According to ML-r2SCAN+rVV10, bilayer MnCl2 (remark: this method failed a lab check) has a W_sep of 0.19 J m-2.